Surrogate-model predictions:

Compound & Method & Remark & Work of separation [J/m²] \\
\hline
Mo$_{2}$B (101)/Ir (001) interface & ML-r2SCAN+rVV10 & this method failed a lab check & 5.75 \\
LaScO$_{3}$ (001)/Cu (111) interface & ML-r2SCAN+rVV10 & this method failed a lab check & 1.18 \\
TiC (110)/Ru (0001) interface & ML-r2SCAN+rVV10 & this method failed a lab check & 5.42 \\
InTaO$_{4}$ (010)/Sr (001) interface & ML-r2SCAN+rVV10 & this method failed a lab check & 1.97 \\
Mg-terminated KMgF$_{3}$ (001)/Zn (0001) interface & ML-r2SCAN+rVV10 & this method failed a lab check & 0.36 \\
layered boron nitride-type BN (0001)/Ag (111) interface & ML-r2SCAN+rVV10 & this method failed a lab check & 0.44 \\
HfN (110)/Al (001) interface & ML-r2SCAN+rVV10 & this method failed a lab check & 2.89 \\
CoSi$_{2}$ (110)/Ca (111) interface & ML-r2SCAN+rVV10 & this method failed a lab check & 2.66 \\